Neural-network predictions for materials that may not exist.

When the (100) surface of Rh5AgIn4 [P4/mmm] is calculated with ML-DFT (r2SCAN), the specific surface energy is 1.71 J m-2. We ran ML-DFT (r2SCAN) on a (10-14)-oriented surface of Y4AuSi3As2 [#166] and found that its specific surface energy is 0.97 J m-2. When the (001) surface of Li2Ga12AgS21 [Cm] is calculated with ML-r2SCAN+rVV10, the specific surface energy is 0.27 J m-2. We ran ML-DFT (r2SCAN) on a (001)-oriented surface of Cs2Cr2Sb2O7 [#11] and found that its specific surface energy is 0.13 J m-2. We ran ML-DFT (r2SCAN) on a (103)-oriented surface of YOs2B2C [#139] and found that its specific surface energy is 2.08 J m-2. When a (001)-oriented surface of KPt2Au3O6 [#12] is calculated with ML-DFT (r2SCAN), the specific surface energy is 0.73 J m-2. We ran ML-DFT (r2SCAN) on a (310)-oriented surface of Mn2GaRuRh [#139] and found that its specific surface energy is 2.03 J m-2. We ran ML-r2SCAN+rVV10 on a (010)-oriented surface of Ti4AgIn [#65] and found that its specific surface energy is 1.82 J m-2.